Estimated by a model fitted to DFT

{"compound": "zinc-blende ZnS", "system": "complex of silicon substituting for sulfur and interstitial nitrogen", "method": "ML-HSE06", "neutral binding energy [eV]": 1.66}
{"compound": "monoclinic HfO2", "system": "nearest-neighbor pair of a N_i interstitial and an extra, interstitial Cu atom", "method": "ML-predicted HSE06", "stabilization energy of the pair in Cu_i(+2) + N_i(+2) → Cu_i–N_i(+4) [eV]": -0.54}
{"compound": "4H-SiC", "system": "Cl on Si's site next to Te on C's site", "method": "estimated HSE06", "remark": "shallow levels aren't counted", "thermodynamic 0/-1 level above the valence band [eV]": 2.72}
{"compound": "α-quartz SiO2", "system": "mobile interstitial Pt with charge +1", "method": "ML-r2SCAN", "migration barrier [eV]": 0.54}